# Values estimated by a neural network for known or invented materials

compound & functional & remark & result \\
\hline
interface of AlGaSb (Al fraction 0.6875) with InAlAs (In fraction 0.5), coherently strained to (110)-oriented InP & ML-HSE06 + spin-orbit coupling & this method failed a lab check & band offset CBM(In0.5Al0.5As) − CBM(Al0.6875Ga0.3125Sb) -0.27 eV \\
interface of CdMgS (Cd fraction 0.25) with Ge, coherently strained to (001)-oriented GaP0.5Sb0.5 & ML-HSE06 + spin-orbit coupling & this method failed a lab check & band offset CBM(Ge) − CBM(Cd0.25Mg0.75S) -0.38 eV \\
interface of InAsP (P fraction 0.375) with SiGe (Ge fraction 0.6875), coherently strained to (110)-oriented Ge & ML-HSE06 + spin-orbit coupling & this method failed a lab check & band offset CBM(Si0.3125Ge0.6875) − CBM(InAs0.625P0.375) 0.32 eV \\
InAs/In0.5625Ga0.4375As0.375Sb0.625 on In0.875Al0.125As(110) & ML-HSE06 + spin-orbit coupling & this method failed a lab check & band offset CBM(In0.5625Ga0.4375As0.375Sb0.625) − CBM(InAs) 0.48 eV \\
interface of ZnCdSe (Zn fraction 0.6875) with ZnSe, coherently strained to (001)-oriented Zn0.75Cd0.25Se & ML-HSE06 + spin-orbit coupling & this method failed a lab check & band offset CBM(ZnSe) − CBM(Zn0.6875Cd0.3125Se) 0.30 eV \\
interface of SiGe (Ge fraction 0.5) with InGaP (In fraction 0.4375), coherently strained to (001)-oriented Si & ML-HSE06 + spin-orbit coupling & this method failed a lab check & band offset CBM(In0.4375Ga0.5625P) − CBM(Si0.5Ge0.5) 0.23 eV \\
interface of In0.6875Al0.3125As0.75Sb0.25 with In0.25Al0.75As0.75Sb0.25, coherently strained to (110)-oriented InAs & ML-HSE06 + spin-orbit coupling & this method failed a lab check & band offset CBM(In0.25Al0.75As0.75Sb0.25) − CBM(In0.6875Al0.3125As0.75Sb0.25) 0.39 eV \\
InSb/AlAs0.75Sb0.25 on GaAs0.375Sb0.625(001) & ML-HSE06 + spin-orbit coupling & this method failed a lab check & band offset CBM(AlAs0.75Sb0.25) − CBM(InSb) 0.26 eV \\
interface of HgMgS (Hg fraction 0.1875) with MgSe, coherently strained to (001)-oriented Al0.9375Ga0.0625As0.375P0.625 & ML-HSE06 + spin-orbit coupling & this method failed a lab check & band offset CBM(MgSe) − CBM(Hg0.1875Mg0.8125S) 0.56 eV \\
interface of In0.25Al0.625Ga0.125As0.0625Sb0.9375 with In0.1875Al0.3125Ga0.5Sb, coherently strained to (001)-oriented InP & ML-HSE06 + spin-orbit coupling & this method failed a lab check & band offset CBM(In0.1875Al0.3125Ga0.5Sb) − CBM(In0.25Al0.625Ga0.125As0.0625Sb0.9375) -0.02 eV \\
interface of Al0.625Ga0.375As0.9375P0.0625 with GaAs, coherently strained to (001)-oriented GaAs & ML-HSE06 + spin-orbit coupling & this method failed a lab check & band offset CBM(GaAs) − CBM(Al0.625Ga0.375As0.9375P0.0625) -0.26 eV \\
In0.125Ga0.875As/In0.375Al0.3125Ga0.3125As on In0.3125Ga0.6875As(001) & ML-HSE06 + spin-orbit coupling & this method failed a lab check & band offset CBM(In0.375Al0.3125Ga0.3125As) − CBM(In0.125Ga0.875As) 0.18 eV \\
interface of In0.1875Ga0.8125As0.6875Sb0.3125 with In0.125Ga0.875As0.8125Sb0.1875, coherently strained to (001)-oriented InP & ML-HSE06 + spin-orbit coupling & this method failed a lab check & band offset CBM(In0.125Ga0.875As0.8125Sb0.1875) − CBM(In0.1875Ga0.8125As0.6875Sb0.3125) -0.06 eV \\
In0.5Ga0.5As0.5625P0.4375/InAs0.4375P0.5625 on In0.375Al0.625As(001) & ML-HSE06 + spin-orbit coupling & this method failed a lab check & band offset CBM(InAs0.4375P0.5625) − CBM(In0.5Ga0.5As0.5625P0.4375) -0.16 eV \\
In0.1875Ga0.8125As/In0.0625Al0.9375As on InAs(001) & ML-HSE06 + spin-orbit coupling & this method failed a lab check & band offset CBM(In0.0625Al0.9375As) − CBM(In0.1875Ga0.8125As) 0.71 eV \\
interface of In0.25Ga0.75As0.0625Sb0.9375 with In0.4375Ga0.5625As0.75Sb0.25, coherently strained to (001)-oriented GaSb & ML-HSE06 + spin-orbit coupling & this method failed a lab check & band offset CBM(In0.4375Ga0.5625As0.75Sb0.25) − CBM(In0.25Ga0.75As0.0625Sb0.9375) -0.54 eV \\
Si0.78125Ge0.125Sn0.09375/Si0.78125Ge0.1875Sn0.03125 on Ge(001) & ML-HSE06 + spin-orbit coupling & this method failed a lab check & band offset CBM(Si0.78125Ge0.1875Sn0.03125) − CBM(Si0.78125Ge0.125Sn0.09375) -0.09 eV \\
Zn0.625Mg0.375S/Hg0.125Cd0.875S0.9375Se0.0625 on GaAs(001) & ML-HSE06 + spin-orbit coupling & this method failed a lab check & band offset CBM(Hg0.125Cd0.875S0.9375Se0.0625) − CBM(Zn0.625Mg0.375S) -1.32 eV \\
interface of InGaAs (In fraction 0.25) with In0.125Ga0.875As0.75P0.25, coherently strained to (001)-oriented GaAs & ML-HSE06 + spin-orbit coupling & this method failed a lab check & band offset CBM(In0.125Ga0.875As0.75P0.25) − CBM(In0.25Ga0.75As) 0.24 eV \\
Si0.875Ge0.125/In0.25Ga0.75P0.5Sb0.5 on Si0.25Ge0.75(110) & ML-HSE06 + spin-orbit coupling & this method failed a lab check & band offset CBM(In0.25Ga0.75P0.5Sb0.5) − CBM(Si0.875Ge0.125) 0.24 eV \\
interface of InAlAs (In fraction 0.5) with In0.625Al0.125Ga0.25As0.0625P0.9375, coherently strained to (001)-oriented GaAs & ML-HSE06 + spin-orbit coupling & this method failed a lab check & band offset CBM(In0.625Al0.125Ga0.25As0.0625P0.9375) − CBM(In0.5Al0.5As) -0.01 eV \\
GaSb/Zn0.125Cd0.8125Mg0.0625Se on GaSb(001) & ML-HSE06 + spin-orbit coupling & this method failed a lab check & band offset CBM(Zn0.125Cd0.8125Mg0.0625Se) − CBM(GaSb) -0.54 eV \\
interface of InGaAs (In fraction 0.0625) with InAsP (P fraction 0.8125), coherently strained to (001)-oriented GaAs & ML-HSE06 + spin-orbit coupling & this method failed a lab check & band offset CBM(InAs0.1875P0.8125) − CBM(In0.0625Ga0.9375As) -0.14 eV \\
Zn0.75Cd0.25Se0.75Te0.25/Al0.3125Ga0.6875As on GaAs(001) & ML-HSE06 + spin-orbit coupling & this method failed a lab check & band offset CBM(Al0.3125Ga0.6875As) − CBM(Zn0.75Cd0.25Se0.75Te0.25) 0.32 eV \\
interface of AlAsSb (Sb fraction 0.3125) with InAlAs (In fraction 0.3125), coherently strained to (001)-oriented GaAs & ML-HSE06 + spin-orbit coupling & this method failed a lab check & band offset CBM(In0.3125Al0.6875As) − CBM(AlAs0.6875Sb0.3125) 0.15 eV \\
interface of InGaAs (In fraction 0.3125) with In0.5625Al0.125Ga0.3125As0.875Sb0.125, coherently strained to (110)-oriented Si0.25Ge0.75 & ML-HSE06 + spin-orbit coupling & this method failed a lab check & band offset CBM(In0.5625Al0.125Ga0.3125As0.875Sb0.125) − CBM(In0.3125Ga0.6875As) -0.09 eV \\
interface of AlPSb (Sb fraction 0.4375) with SiGe (Ge fraction 0.875), coherently strained to (001)-oriented GaAs & ML-HSE06 + spin-orbit coupling & this method failed a lab check & band offset CBM(Si0.125Ge0.875) − CBM(AlP0.5625Sb0.4375) 0.19 eV \\
interface of GaAsSb (Sb fraction 0.625) with In0.1875Al0.8125As0.5Sb0.5, coherently strained to (110)-oriented InP & ML-HSE06 + spin-orbit coupling & this method failed a lab check & band offset CBM(In0.1875Al0.8125As0.5Sb0.5) − CBM(GaAs0.375Sb0.625) 0.26 eV \\
interface of GaAs with In0.125Al0.125Ga0.75As0.8125Sb0.1875, coherently strained to (001)-oriented In0.8125Ga0.1875P & ML-HSE06 + spin-orbit coupling & this method failed a lab check & band offset CBM(In0.125Al0.125Ga0.75As0.8125Sb0.1875) − CBM(GaAs) 0.06 eV \\
interface of Si0.9375Ge0.03125Sn0.03125 with SiGe (Ge fraction 0.1875), coherently strained to (001)-oriented AlP & ML-HSE06 + spin-orbit coupling & this method failed a lab check & band offset CBM(Si0.8125Ge0.1875) − CBM(Si0.9375Ge0.03125Sn0.03125) 0.08 eV \\
interface of GaAsP (P fraction 0.9375) with GaAsP (P fraction 0.625), coherently strained to (001)-oriented GaAs0.8125P0.1875 & ML-HSE06 + spin-orbit coupling & this method failed a lab check & band offset CBM(GaAs0.375P0.625) − CBM(GaAs0.0625P0.9375) 0.18 eV \\
interface of InGaAs (In fraction 0.1875) with AlAsP (P fraction 0.5), coherently strained to (001)-oriented InP & ML-HSE06 + spin-orbit coupling & this method failed a lab check & band offset CBM(AlAs0.5P0.5) − CBM(In0.1875Ga0.8125As) 0.30 eV \\